Machine-learning estimates, not calculations

Crystal & Functional & Ideal work of separation (W$_{sep}$) [J/m^2] \\
\hline
rhombohedral cadmium chloride (0001)/rhombohedral AgScO$_2$(01-12) junction & ML-predicted r2SCAN+rVV10 & 0.36 \\